Approximate values: calculated results with some random noise added.

Estimated donor level (+1/0) above Ev for a Vac_O-Vac_Al pair in theta-Al₂O₃ (approximate PBE0): about 1.21 eV.
With exchange and correlation described by approximate r²SCAN, the free energy of solute segregation to grain boundaries for Ru in Ni at 750 K is -0.2 eV.
For an interstitial hydrogen atom at the interface of Al₀.₅Ga₀.₅As grown on (001)-oriented GaAs (1.56×10¹⁴ per cm²), the dopant energy at the interface relative to that in bulk GaAs at the approximate HSE06 level of theory is about -0.07 eV.
For the barrier height for holes going from Al₀.₁₈₇₅Ga₀.₈₁₂₅Sb to GaSb of the junction between Al₀.₁₈₇₅Ga₀.₈₁₂₅Sb and GaSb on a (110) GaSb substrate, approximate HSE06 + SOC yields -0.01 eV.
We consider substitutional Cd on the Ga or In site at the In₀.₂₅Ga₀.₇₅N/GaN(0001) heterointerface (2.85×10¹⁴ per cm²) (remark: a nearly equal site gives another shift), for which the approximate HSE06 impurity energy difference (In₀.₂₅Ga₀.₇₅N bulk minus GaN bulk) is -0.3 eV.
With approximate r²SCAN, the GB segregation energy E_seg per defect for a Σ3(112) boundary in rhodium decorated with interstitial S in void 1 and interstitial Cl in void 3 is about -1.42 eV.
Next is a (10-11) grain boundary in Ru with S for its tight atom, where approximate r²SCAN (Ansatz, relaxing) puts the GB segregation energy E_seg per defect at about -1.66 eV.
Checked the approximate HSE06 metastable donor level (+1/0) below Ec for a Liᵢ-Ca_Hf pair in monoclinic HfO₂ (remark: the host may rearrange around Ca_Hf–Li_i(+1)) and got 4.98 eV.
Using approximate HSE06, we find that the complex binding energy for neutral defects (isolated defects minus complex) for a Cl_S-Cl_S pair in 2H-MoS₂ is 0.08 eV.
Note on O on C's site next to Ti on Si's site in 4H-SiC (P63mc): double donor level (+2/+1) below Ec with approximate HSE06 is 1.12 eV.
According to approximate r²SCAN+rVV10 with HSE06 band edges, the barrier height for electrons going from HfSeS to Mo₀.₅W₀.₅S₂ for a vertical Mo₀.₅W₀.₅S₂/HfSeS heterostructure of monolayers equals about 0.92 eV.
Applied to a Vac_Ga-Li_Zn pair in GaInO₄Zn (P2/m, no. 10, an ordered alloy) (remark: Li_Zn–v_Ga(-3) can rearrange into a lower defect; Li_Zn–v_Ga can rearrange into a lower defect; v_Ga(-2) can rearrange into a lower defect; v_Ga can rearrange into a lower defect), approximate PBE0 gives the complex binding energy for Li_Zn (q = -1) + Vac_Ga (q = -2) → (Li_Zn–Vac_Ga) (q = -3) (isolated defects minus complex) as -0.04 eV.
Within approximate HSE06, the highest transition-state energy among solute hops for N migration by the vacancy mechanism in Ge (Fd-3m, diamond-cubic, on Ge's site, paired with a vacancy of Ge, charge -2, unpaired electrons: 1) (remark: The search reached its limit of time before it had tried every likely hop, so a lower path is likelier than usual; r2SCAN's barrier changed by +0.30 eV from the smaller supercell to the larger, so it may not be converged in the cell's size; At the lowest form or the saddle a carrier is only weakly bound, and spreads over much of the supercell) comes to about 2.65 eV.
With exchange and correlation described by approximate HSE06, the complex binding energy for Ga_Ge (q = -1) + Sn_Ge (q = 0) → (Ga_Ge–Sn_Ge) (q = -1) (isolated defects minus complex) for a Sn_Ge-Ga_Ge pair in diamond-cubic Ge (Fd3̄m, no. 227) is about -0.07 eV.
